1. mercury selenide (space group #216), vacancy-mediated Hg self-diffusion, path: the easiest: ML-r2SCAN+rVV10 on a learned potential's paths E_mig 0.70 eV
2. germanium arsenide (space group #148), vacancy-mediated Ge self-diffusion, ion charge: 2, path: the easiest: ML-r2SCAN on a learned potential's paths E_mig 0.70 eV
3. barium selenide (space group #186), migration of the Ba interstitial, ion charge: 2, path: the easiest: ML-r2SCAN on a learned potential's paths E_mig 0.60 eV
4. RuAu3 (space group #221), migration of the Au interstitial, path: the easiest: ML-r2SCAN on a learned potential's paths E_mig 0.27 eV
5. Fe2Si3 (space group #60), migration of the Fe interstitial, path: the easiest: ML-r2SCAN on a learned potential's paths E_mig 1.22 eV
6. CaRuSiSe5 (space group #4), migration of the Se interstitial, path: the easiest: ML-HSE06 on a learned potential's paths E_mig 0.50 eV
7. KTP-type KSnO(PO4), vacancy-mediated K self-diffusion, ion charge: 2, path: the easiest: ML-r2SCAN on a learned potential's paths E_mig 0.87 eV
8. Si2O (space group P-3m1), O migration by the interstitial mechanism, path: the easiest: ML-r2SCAN on a learned potential's paths E_mig 0.99 eV